Estimates for ideal, clean interfaces

1. Fm-3m Co2MnAl(100) on P42/mnm FeF2(001): surrogate r2SCAN+rVV10 (remark: this method failed a lab check: work of separation) W_sep 2.1 J m⁻²
2. I4/mcm Nb5Ge3(110) on Im-3m Li(100): surrogate r2SCAN+rVV10 W_sep 2.28 J m⁻²
3. tetragonal V3B2(100) on top of cubic ZrRh3(110): surrogate r2SCAN+rVV10 W_sep 5.73 J m⁻²
4. cubic ZrC(100) on top of inverse perovskite Ti3InN(110): surrogate r2SCAN+rVV10 W_sep 3.32 J m⁻²
5. rhombohedral Bi(0001) on top of tetragonal Cu2S(100): surrogate r2SCAN+rVV10 (remark: this method failed a lab check: work of separation) W_sep 0.44 J m⁻²
6. B2 NdZn(100) on top of face-centered cubic Ag(110): surrogate r2SCAN+rVV10 W_sep 2.17 J m⁻²
7. monoclinic Cu6Sn5(110) on top of cubic TiN(100): surrogate r2SCAN+rVV10 W_sep 1.45 J m⁻²
8. Fm-3m Al(111) on P63/mcm Zr5Ge3(0001): surrogate r2SCAN+rVV10 W_sep 3.01 J m⁻²
9. tetragonal TaO2(100) on top of body-centered cubic Na(111): surrogate r2SCAN+rVV10 W_sep 0.92 J m⁻²
10. cubic La(110) on top of cementite-type Cr3C(010): surrogate r2SCAN+rVV10 W_sep 3.15 J m⁻²
11. orthorhombic ScSi(111) on top of tetragonal Nb3Si(100): surrogate r2SCAN+rVV10 W_sep 2.96 J m⁻²
12. P63/mmc Ti2GaN(0001) on Fd-3m LaRu2(100): surrogate r2SCAN+rVV10 W_sep 4.09 J m⁻²
13. tetragonal NbAs(103) on top of α-Ta(110): surrogate r2SCAN+rVV10 W_sep 3.92 J m⁻²
14. monoclinic SrBiO3(011) on top of cubic ZnGa2O4(111): surrogate r2SCAN+rVV10 W_sep 2.72 J m⁻²
15. CsCl-type ErMg(110) on top of cubic LaAlO3(110): surrogate r2SCAN+rVV10 (remark: this method failed a lab check: work of separation) W_sep 2.47 J m⁻²
16. Fd-3m Bi2Sn2O7(110) on R-3c LaAlO3(10-14): surrogate r2SCAN+rVV10 W_sep 1.29 J m⁻²
17. orthorhombic perovskite BaPbO3(121) on top of body-centered cubic Ag3PO4(110): surrogate r2SCAN+rVV10 W_sep 1.23 J m⁻²
18. tetragonal Hf3Ge(110) on top of hexagonal Tm(0001): surrogate r2SCAN+rVV10 W_sep 3.06 J m⁻²
19. Pm-3m TiRu(100) on P63/m Nb3Se4(11-20): surrogate r2SCAN+rVV10 W_sep 2.28 J m⁻²
20. B2 NdHg(100) on top of cubic Fe(110): surrogate r2SCAN+rVV10 W_sep 3.31 J m⁻²
21. orthorhombic SrBi2Ta2O9(100) on top of orthorhombic CaZrO3(010): surrogate r2SCAN+rVV10 W_sep 1.95 J m⁻²
22. C2/m Ni3Sn4(001) on I4/mcm SrS2(001): surrogate r2SCAN+rVV10 (remark: this method failed a lab check: work of separation) W_sep 1.57 J m⁻²
23. B2 NdHg(100) on top of cubic HfB12(100): surrogate r2SCAN+rVV10 W_sep 3.91 J m⁻²
24. cubic ZrB12(111) on top of hexagonal Tm(0001): surrogate r2SCAN+rVV10 W_sep 4.84 J m⁻²
25. Pm-3m ZrRh3(110) on P6/mmm YSi2(10-10): surrogate r2SCAN+rVV10 W_sep 4.56 J m⁻²
26. orthorhombic BiTi8O7(010) on top of orthorhombic Na2PtO2(001): surrogate r2SCAN+rVV10 (remark: this method failed a lab check: work of separation) W_sep 1.07 J m⁻²
27. orthorhombic Ru5Si3(010) on top of hexagonal LaSeF(10-12): surrogate r2SCAN+rVV10 (remark: this method failed a lab check: work of separation) W_sep 1.88 J m⁻²
28. Fm-3m PtSn2(111) on Fm-3m ScSe(100): surrogate r2SCAN+rVV10 W_sep 1.17 J m⁻²
29. tetragonal YSi2(001) on top of hexagonal AuSn(10-10): surrogate r2SCAN+rVV10 W_sep 1.41 J m⁻²
30. P-6m2 WN(10-10) on P63/mmc InGaO3(0001): surrogate r2SCAN+rVV10 (remark: this method failed a lab check: work of separation) W_sep 1.01 J m⁻²
31. R-3c Ti2O3(11-20) on Fm-3m TiC(100): surrogate r2SCAN+rVV10 W_sep 2.64 J m⁻²
32. CdI2-type PdTe2(0001) on top of monoclinic Nb2Se(001): surrogate r2SCAN+rVV10 W_sep 0.79 J m⁻²